Surrogate-model predictions

rhombohedral aluminum fluoride (10-11) with a hexagonal LiPd(0001) overlayer; ML-predicted r²SCAN+rVV10 (remark: this method failed a lab check: work of separation); ideal work of separation: 1.95 J/m²
orthorhombic antiperovskite Ba3GeO(010) with a body-centered tetragonal indium(110) overlayer; ML-predicted r²SCAN+rVV10 (remark: this method failed a lab check: work of separation); ideal work of separation: 0.99 J/m²
palladium(111) coating on yttrium monosilicide (111); ML-predicted r²SCAN+rVV10 (remark: this method has passed no lab check, and failed one on pairs that react); ideal work of separation: 3.7 J/m²
monoclinic titanium monoxide (20-1) with an orthorhombic Zr3AlN(001) overlayer; ML-predicted r²SCAN+rVV10; ideal work of separation: 2.09 J/m²
cubic carbon(100) with a defect chalcopyrite zinc indium selenide (100) overlayer; ML-predicted r²SCAN+rVV10; ideal work of separation: 1.55 J/m²
bcc niobium(110) with a hexagonal Zr3Al3C5(0001) overlayer; ML-predicted r²SCAN+rVV10; ideal work of separation: 3.14 J/m²
copper(001) coating on Si-ended trimolybdenum silicide (110); ML-predicted r²SCAN+rVV10 (remark: this method has passed no lab check, and failed one on pairs that react); ideal work of separation: 3.42 J/m²
fcc gold(100) with a hexagonal ruthenium(10-11) overlayer; ML-predicted r²SCAN+rVV10; ideal work of separation: 3.52 J/m²
cubic MgAu(110) with an α-MoGe2(001) overlayer; ML-predicted r²SCAN+rVV10; ideal work of separation: 2.21 J/m²
tetragonal Ba2ZrO4(001) with a cubic TmMg(100) overlayer; ML-predicted r²SCAN+rVV10 (remark: this method failed a lab check: work of separation); ideal work of separation: 1.44 J/m²
hexagonal hafnium(0001) with a hexagonal SrPd5(0001) overlayer; ML-predicted r²SCAN+rVV10; ideal work of separation: 5.29 J/m²
cubic lutetium titanate (110) with a cubic LuPd(110) overlayer; ML-predicted r²SCAN+rVV10 (remark: this method failed a lab check: work of separation); ideal work of separation: 1.93 J/m²
fluorite calcium fluoride (111) with a fcc palladium(111) overlayer; ML-predicted r²SCAN+rVV10 (remark: this method failed a lab check: work of separation); ideal work of separation: 0.55 J/m²
rhombohedral SnSb2Te4(0001) with an orthorhombic strontium metavanadate (100) overlayer; ML-predicted r²SCAN+rVV10; ideal work of separation: 0.24 J/m²
cubic cadmium fluoride (111) with a pyrochlore bismuth ruthenate (111) overlayer; ML-predicted r²SCAN+rVV10 (remark: this method failed a lab check: work of separation); ideal work of separation: 1.38 J/m²
ruthenium(0001) coating on ceria(110); ML-predicted r²SCAN+rVV10 (remark: this method failed a lab check: a work of adhesion's change between two substrates); ideal work of separation: 1.86 J/m²